Within ML-DD-RSH-CAM, a substitutional C impurity at the P site in barium phosphide BaP<sub>8</sub> (P-1, No. 2) (remark: further charges may be stable) is found to have a transition level ε(1−/0) measured from the VBM of 0.6 eV. amorphous 44.6ZrO<sub>2</sub>-27.2PbO-19.6GeO<sub>2</sub>-8.7La<sub>2</sub>O<sub>3</sub> (mol%) was studied in ML-r2SCAN (remark: a learned potential made the glass), where its low-frequency dielectric constant equals 20. BaNi2MgAs (I4/mmm) was studied in ML-r2SCAN, where its heat of formation equals -0.4 eV atom⁻¹. Within ML-DD-r2SCANH with spin-orbit coupling, Tl2SiTe4 (P21/c) is found to have a predicted band-gap energy of 1.4 eV.